Surrogate-model predictions

Within ML-r2SCAN+rVV10, Ti(10-10) on Pt$_2$Ge(10-11) is found to have a work of separation of 5 J/m^2. Within ML-r2SCAN+rVV10, Pbcn Mo2C(101) on Imm2 SrSi6N8(110) (remark: this method failed a lab check: work of separation) is found to have a work of separation of 3.39 J/m^2. NiSb(10-11) on rhombohedral CuAlO$_2$(01-12) was studied in ML-r2SCAN+rVV10 (remark: this method failed a lab check: work of separation), where its work of separation equals 1.23 J/m^2. Pd(100) on Ra(100) was studied in ML-r2SCAN+rVV10, where its work of separation equals 2.54 J/m^2. P4/nmm PrSF(001) on Fm-3m SrS(100) was studied in ML-r2SCAN+rVV10, where its work of separation equals 0.38 J/m^2. ZrSiO$_4$(110) on AlSb(100) was studied in ML-r2SCAN+rVV10, where its work of separation equals 0.97 J/m^2. Within ML-r2SCAN+rVV10, ZrN(100) on Y$_6$WO$_{12}$(01-12) (remark: this method failed a lab check: work of separation) is found to have a work of separation of 1.48 J/m^2. Within ML-r2SCAN+rVV10, Pm-3m PdCu3(100) on Pca21 PtGeSe(010) (remark: this method failed a lab check: work of separation) is found to have a work of separation of 1.93 J/m^2. Within ML-r2SCAN+rVV10, ScRh$_3$(100) on BiCuS$_2$(001) (remark: this method failed a lab check: work of separation) is found to have a work of separation of 2.27 J/m^2. NbSe$_3$(001) on Li$_2$Se(110) was studied in ML-r2SCAN+rVV10 (remark: this method failed a lab check: work of separation), where its work of separation equals 0.37 J/m^2. Within ML-r2SCAN+rVV10, P63/mmc AuSn(10-11) on F-43m ScAuSn(100) (remark: this method failed a lab check: work of separation) is found to have a work of separation of 2.02 J/m^2. LaRh(010) on cubic ZnS(100) was studied in ML-r2SCAN+rVV10 (remark: this method failed a lab check: work of separation), where its work of separation equals 1.45 J/m^2. R-3c RhF3(01-12) on C2/c Nb2O5(100) was studied in ML-r2SCAN+rVV10, where its work of separation equals 1.39 J/m^2. Within ML-r2SCAN+rVV10, Cu$_3$Au(110) on Fe$_4$N(111) is found to have a work of separation of 3.3 J/m^2. Within ML-r2SCAN+rVV10, CuAl$_2$(101) on YGe(001) is found to have a work of separation of 1.91 J/m^2. Hf(0001) on TiSi2(111) (C49 structure) was studied in ML-r2SCAN+rVV10 (remark: this method has passed no lab check, and failed one on pairs that react), where its work of separation equals 3.79 J/m^2. Within ML-r2SCAN+rVV10, Rb$_2$Se(111) on LaGaO$_3$(110) is found to have a work of separation of 0.78 J/m^2. Within ML-r2SCAN+rVV10, TaN(11-20) (P-6m2) on Ba$_2$HfS$_4$(001) (remark: this method failed a lab check: work of separation) is found to have a work of separation of 1.93 J/m^2. Within ML-r2SCAN+rVV10, Pb(111) on Mo-ended Mo3Si(110) (A15 structure) (remark: this method has passed no lab check, and failed one on pairs that react) is found to have a work of separation of 2.52 J/m^2. Within ML-r2SCAN+rVV10, TaRu(101) on Cu$_2$SnS$_3$(010) (remark: this method failed a lab check: work of separation) is found to have a work of separation of 2.93 J/m^2. Fdd2 Y3Ge5(011) on P4/mmm NbIr(100) was studied in ML-r2SCAN+rVV10, where its work of separation equals 3.5 J/m^2. Within ML-r2SCAN+rVV10, fcc Co(100) on PtSi(100) is found to have a work of separation of 3.59 J/m^2. Within ML-r2SCAN+rVV10, ThS$_2$(011) on MnF$_2$(100) is found to have a work of separation of 0.95 J/m^2. Within ML-r2SCAN+rVV10, NbAu$_2$(11-20) on ZrB$_{12}$(100) is found to have a work of separation of 3.61 J/m^2. P4/mmm TiAl(110) on Fm-3m Ac(100) was studied in ML-r2SCAN+rVV10, where its work of separation equals 1.97 J/m^2. SiO$_2$(101) (I-42d) on CaSb$_2$O$_6$(11-20) was studied in ML-r2SCAN+rVV10, where its work of separation equals 2.75 J/m^2. Pd$_4$Se(110) on Ho$_2$O$_2$Se(01-11) was studied in ML-r2SCAN+rVV10 (remark: this method failed a lab check: work of separation), where its work of separation equals 1.51 J/m^2. SnSe(100) (Pnma) on PrBr$_3$(10-10) was studied in ML-r2SCAN+rVV10, where its work of separation equals 0.25 J/m^2. Ti$_2$InN(0001) on DyH$_2$(111) was studied in ML-r2SCAN+rVV10, where its work of separation equals 2.51 J/m^2. Within ML-r2SCAN+rVV10, Ta$_2$Ni(211) on Ti$_2$GaN(0001) is found to have a work of separation of 5 J/m^2. Within ML-r2SCAN+rVV10, ScPd$_3$(111) on CuAu$_3$(100) is found to have a work of separation of 3.19 J/m^2. Fm-3m Pd(110) on Fm-3m Ar(111) was studied in ML-r2SCAN+rVV10 (remark: this method failed a lab check: work of separation), where its work of separation equals 0.21 J/m^2.